Estimates, from a fitted model

Columns: ML-estimated κ_L [W/(m K)]; ML-estimated enthalpy of formation ΔH_f [eV/atom]; ML-estimated elastic modulus [GPa]; ML-estimated bulk modulus [GPa]; ML-estimated thermal conductivity [W/(m K)]
TeFe4O12: 7.3 -1.19 150 102 5.6
NiGa₃: 1.87 -0.31 140 102 31.7
Mn₃Sn₃B₂As₈: 3.24 -0.16 90 64 3.88
FeTe₀.₇₃S₀.₂₇: 2.88 -0.25 55 38.2 2.46
VFe₀.₉₅Os₀.₁Sb: 9.2 -0.22 150 125 10.0
TePdSb₆: 1.23 -0.18 63 56 8.9
AgScTe₂: 0.76 -0.92 54 46.8 1.00
orthorhombic Ca₅B₂Sb₆ (No. 62): 1.56 -0.68 57 42.5 1.88
Cs₀.₀₁Rb₀.₉₉TbS₂: 2.77 -2.14 70 46.1 2.48
NaSe₃: 0.94 -0.48 24 17.0 1.00
ErAgS₂: 1.28 -1.52 65 65 1.10
EuCd₂O₂: 2.67 -1.83 100 83 2.99
Co₁₂Eu₂Ge₇: 3.52 -0.34 180 146 6.9
ReTeSe: 10.1 -0.33 110 76 6.6
Nd0.455Ce0.455Fe4Sb11.97: 1.21 -0.22 130 88 1.59
ZnZr(CrSb)₂: 3.45 -0.36 130 88 2.47